At the ML-r2SCAN+rVV10 level, monolayer WSe2 supported on Au(110) shows an energy per unit area to separate the interface into unrelaxed slabs of 0.75 J m-2. According to ML-r2SCAN+rVV10, monolayer α-In2Se3 (octahedral In down) supported on NiTe2 has an energy per unit area to separate the interface into unrelaxed slabs of 0.32 J m-2. At the ML-r2SCAN+rVV10 level, monolayer Bi2Se3 on Hf(0001) shows an energy per unit area to separate the interface into unrelaxed slabs of 5.18 J m-2. At the ML-r2SCAN+rVV10 level, monolayer arsenene supported on VTe2 shows an energy per unit area to separate the interface into unrelaxed slabs of 0.26 J m-2. According to ML-r2SCAN+rVV10, monolayer HfS2 supported on Cd(0001) has an energy per unit area to separate the interface into unrelaxed slabs of 0.52 J m-2. According to ML-r2SCAN+rVV10, monolayer SnSe on RhTe2 has an energy per unit area to separate the interface into unrelaxed slabs of 0.43 J m-2. At the ML-r2SCAN+rVV10 level, monolayer ZrNCl supported on Pb(110) shows an energy per unit area to separate the interface into unrelaxed slabs of 0.31 J m-2. At the ML-r2SCAN+rVV10 level, monolayer GaS supported on VN(100) shows an energy per unit area to separate the interface into unrelaxed slabs of 0.49 J m-2.